| formula | symmetry | theory | result |
|---|---|---|---|
| Rb2WS4 | Pnma | ML-DFT-HSE06 | ε$_{∞}$ 3.91 |
| SrNiAs$_{4}$O$_{12}$ | C2/c | ML-DFT-HSE06 | ε$_{∞}$ 3.06 |
| Cd$_{4}$BeO$_{5}$ | P1 | ML-DFT-r2SCAN | r2SCAN-calculated ε$_{inf}$ 5.25 |
| Ba2CrO3F4 | Cc | ML-DFT-r2SCAN | ε$_{∞}$ 2.94 |
| RaAl(BO$_{3}$)F$_{2}$ | P$\bar{6}$2c | ML-DFT-r2SCAN | ε$_{∞}$ 2.68 |
| K$_{2}$Be$_{2}$Si$_{2}$O$_{7}$ | Pnn2 | ML-DFT-r2SCAN | ε$_{∞}$ 2.40 |
| CaScTiAlO$_{6}$ | P2$_{1}$ | ML-DFT-r2SCAN | r2SCAN-calculated ε$_{inf}$ 4.62 |
| Ca$_{2}$TiS$_{4}$ | Pbam | ML-DFT-HSE06 | ε$_{∞}$ 6.87 |
| Hg$_{2}$Cd$_{3}$Se$_{5}$ | C2 | ML-DFT-HSE06 | ε$_{∞}$ 7.50 |
| KCeP$_{2}$O$_{7}$ | Pnma | ML-DFT-HSE06 | ε$_{∞}$ 2.59 |
| RbNaHgGeTe$_{4}$ | I$\bar{4}$ | ML-DFT-r2SCAN | r2SCAN-calculated ε$_{inf}$ 7.50 |
| Nb$_{6}$InGaO$_{16}$ | P$\bar{1}$ | ML-DFT-r2SCAN | ε$_{∞}$ 6.10 |
| KPb$_{5}$AlO$_{12}$ | C2/m | ML-DFT-r2SCAN | r2SCAN-calculated ε$_{inf}$ 4.72 |
| CdIBr | Pmmn | ML-r2SCAN and HSE06 | ε$_{∞}$ 4.20 |
| Sr$_{3}$Fe$_{3}$SbGe$_{2}$O$_{14}$ | P321 | ML-DFT-HSE06 | ε$_{∞}$ 3.46 |
| cadmium orthosilicate (Cd$_{2}$SiO$_{4}$) | Pbca | ML-r2SCANh | ε$_{∞}$ 3.44 |
| Hg$_{2}$SrUO$_{6}$ | P2$_{1}$/c | ML-DFT-r2SCAN | ε$_{∞}$ 4.58 |
| Sr$_{2}$RhSbO$_{6}$ | P2$_{1}$/m | ML-DFT-r2SCAN | r2SCAN-calculated ε$_{inf}$ 6.30 |
| Ba$_{7}$Ca$_{14}$InMoPt$_{7}$O$_{38}$ | Pm | ML-DFT-r2SCAN | ε$_{∞}$ 4.78 |
| AsP$_{6}$ | P2 | ML-DFT-r2SCAN | ε$_{∞}$ 9.3 |
| Ca2Mn(BO3)2 | C2/m | ML-HSE06, on the structure from r2SCAN+U | ε$_{∞}$ 3.12 |
| La$_{2}$Gd$_{3}$N$_{15}$O$_{45}$ | P1 | ML-DFT-r2SCAN | r2SCAN-calculated ε$_{inf}$ 2.56 |
| RbLiCrO$_{4}$ | P31c | ML-DFT-HSE06 | ε$_{∞}$ 2.61 |
| BaSrMgAs$_{2}$ | Cmc2$_{1}$ | ML-DFT-HSE06 | ε$_{∞}$ 7.62 |